A fitted model's guesses for known or invented materials (not first-principles results)

junction between Ba0.5Sr0.5Zr0.25Ge0.75O3 and potassium niobate grown on SrTiO3(001)
functional: an ML model of a dielectric-dependent hybrid with spin–orbit coupling
remark: this method failed a lab check
ΔEv (Ba0.5Sr0.5Zr0.25Ge0.75O3 relative to KNbO3): 0.1 eV

hexagonal molybdenum ditelluride (0001) on top of cadmium telluride (110)
functional: ML-r2SCAN+rVV10 with HSE06 band edges
ΔEv (MoTe2 relative to CdTe): 0.3 eV

Sr8LaZr7Zn8(2 0 1) surface in Cmmm, orthorhombic
functional: ML-RPBE
adsorption energy of CO calculated with the RPBE functional: -2.2 eV

Ta4Al2C in Fd-3m, cubic
functional: ML-r²SCAN
intrinsic resistivity at 300 K: 87 μΩ cm